Estimated by a model fitted to DFT

Crystal; Functional; Remark; Work of separation (WoS) [J m-2]
oP₁₀-CrB₄(100) grown on monoclinic Sr₂B₂O₅(100); estimated r²SCAN+rVV10; this method failed a lab check: work of separation; 1.7